ML estimates for materials that may not exist (not calculations):

ML-r2SCAN+rVV10 run on Ra2NH (P-3m1), (10-10) surface, from the bulk band edges finished: VBM depth below vacuum = 2.24 eV
ML-r2SCAN+rVV10 run on cubic NiMnSb(111) on top of hexagonal Mg3BN3(10-10) (remark: this method failed a lab check) finished: work per unit area to separate the interface into two free surfaces = 1.62 J m⁻²
ML-r2SCAN+U run on O13Tc2W2 (C2, monoclinic) finished: electron effective mass = 4.6 m₀
ML-r2SCAN+rVV10 run on Br6ErK2Tl (R3, rhombohedral) finished: formation enthalpy = -1.83 eV per atom
ML-DFT-r2SCAN run on AlBiCaO4 (Cmcm, orthorhombic), (110) facet finished: VBM depth below vacuum = 5.09 eV
an ML model of a learned potential run on amorphous As11Ge16Sb19Te54 finished: volumetric mass density = 5.67 g/cm^3
ML-DFT-r2SCAN run on K on top of In2AsP(110) finished: γ_int = -0.40 J m⁻²
ML-DFT-r2SCAN run on B3NbO6 (Cmc21, orthorhombic), (131) facet finished: surface energy γ = 0.62 J m⁻²
ML-DFT-r2SCAN run on O64RhW15Zr8 (R3, rhombohedral) finished: formation enthalpy = -2.58 eV per atom
ML-r2SCAN+U and HSE06 run on Ba4Cr2FeO13Ta (P3m1, trigonal) finished: static relative permittivity = 43.8
ML-DFT-r2SCAN run on Al3PtSc3Sn2 (P-62m, hexagonal) finished: predicted energy gap = 0.00 eV
ML-DFT-r2SCAN run on Co3Ta (I4/mmm, tetragonal), Co–Ta antisite pair, charge: 0 finished: energy required to interchange two atoms on nearby lattice sites = 1.29 eV
ML-DFT-r2SCAN run on CTe2Y3 (Immm, orthorhombic) finished: plasma frequency = 3.17 eV
ML-r2SCAN+rVV10 run on InSSeY (R3m, rhombohedral) finished: electron effective mass = 0.83 m₀
ML-DFT-r2SCAN run on C2TaZr2 (P-3m1, trigonal) finished: electrical resistivity at 300 K = 22.8 μΩ cm
ML-r2SCAN with HSE06 band edges run on V2C on top of CdTe(001) (remark: this method failed a lab check) finished: barrier height ΦBn = 0.35 eV